Crystal, Space group, Case, Functional, Isochoric heat capacity [MJ/(m³ K)]
Na4Dy2P2I2O9, #33, at 300 kelvin, ML-DFT (r2SCAN), 1.96
SnCrO4, #13, at 300 kelvin, ML-DFT (r2SCAN), 2.85
Ag2CuMnO4, #10, at 300 kelvin, ML-r²SCAN+U, 2.73
calcium metaphosphate (CaP2O6), #15, at 300 kelvin, ML-DFT (r2SCAN), 1.93
Rb2ReI6, P21/c, at 300 K, ML-r²SCAN+rVV10, 1.03
Na2Al2Te3S, #5, at 300 kelvin, ML-r²SCAN+rVV10, 1.26
CsAlTe2, #140, at 300 kelvin, ML-r²SCAN+rVV10, 1.07
CaBiPS, R3m, at 300 K, ML-r²SCAN+rVV10, 1.55
Zr2SnO6, Pbcn, at 300 K, ML-DFT (r2SCAN), 2.59
Er2O(SeO3)2, #138, at 300 kelvin, ML-DFT (r2SCAN), 2.45
LiNaNbOF5, #33, at 300 kelvin, ML-DFT (r2SCAN), 2.64
Sr2HgSn, Fm-3m, at 300 K, ML-r²SCAN+rVV10, 1.27
LaInTe3, Cmcm, at 300 K, ML-r²SCAN+rVV10, 1.21
Ca2Ga3Si2Te3P5, #33, at 300 kelvin, ML-DFT (r2SCAN), 1.51
SrPSF, Cmme, at 300 K, ML-DFT (r2SCAN), 1.79
Sr3Se2O9, #145, at 300 kelvin, ML-DFT (r2SCAN), 2.19
KNaNi2Au2F12, #1, at 300 kelvin, ML-r²SCAN+U, 2.50
Hg4MgTe5, #82, at 300 kelvin, ML-r²SCAN+rVV10, 1.16
LaBiO3, P21/m, at 300 K, ML-DFT (r2SCAN), 2.04
Sr2SiF8, #12, at 300 kelvin, ML-DFT (r2SCAN), 2.42
Mn3GeO4F2, #62, at 300 kelvin, ML-r²SCAN+U, 2.70
Mg15PtHf8O32, P1, at 300 K, ML-DFT (r2SCAN), 2.75
Ca2Si5N8, #9, at 300 kelvin, ML-DFT (r2SCAN), 2.10
Ag2Ga4O7, Cm, at 300 K, ML-DFT (r2SCAN), 2.68